Formula, Space group, Case, Functional, Result
orthorhombic Hf11Rh4Tl9, "Cmmm, orthorhombic", -, ML-r2SCAN, mean atomic volume 21.0 A^3/atom
orthorhombic HfTi3Ru4, "Pmmm, orthorhombic", -, ML-r2SCAN, electronic density of states N(EF) with SO coupling 0.212 per eV per atom
tetragonal Ga8Al, "P-4, tetragonal", -, ML-r2SCAN, resistivity–mean free path product along the best axis 7.4 ×10⁻¹⁶ Ω m²
NiAuZr, F-43m, -, ML-r2SCAN, DOS(EF) 0.601 per eV per atom
monoclinic Sc2Ag8Zn, "C2/m, monoclinic", -, ML-r2SCAN, E_coh 3.10 eV atom⁻¹
tetragonal Sc4Pt3Al16, "P4/mmm, tetragonal", -, ML-r2SCAN, stiffness matrix element C12 70 GPa
InScLaSeS2, Cmcm, -, ML-r2SCAN + spin-orbit coupling, VB spin splitting 0.00 meV
orthorhombic Ti2Rh5Ir, "Amm2, orthorhombic", -, ML-r2SCAN, modulus of elasticity in tension 346 GPa
Ge3AsSe6, P21/m, -, ML-r2SCAN+rVV10, E_coh 3.30 eV atom⁻¹
silver indium oxide (01-12)/PZT 50/50 (110) [perovskite (100)] interface, -, -, ML-r2SCAN+rVV10, interfacial dipole 0.38 eV
cubic CuYMo2, "Fm-3m, cubic", -, ML-r2SCAN, imaginary part of the dielectric function at 633 nm 25.7
DyRhGe2, Pm, -, ML-r2SCAN, worst-axis resistivity scaling figure of merit ρ0 × λ 44.2 ×10⁻¹⁶ Ω m²
tetragonal N2IrZn7, "P-4m2, tetragonal", -, ML-r2SCAN, stiffness matrix element C11 214 GPa
tetragonal Zn2SiS4, "I-42m, tetragonal", -, ML-r2SCAN, frequency ω of the strongest infrared-active mode 492 1/cm
triclinic Na2LiTi3H3F18, "P1, triclinic", 300 K, ML-r2SCAN, κL 0.96 W/mK
monoclinic NiMnFeSe3, "P21/m, monoclinic", -, ML-r2SCAN+rVV10, vib. free energy (298 K) -28 meV/atom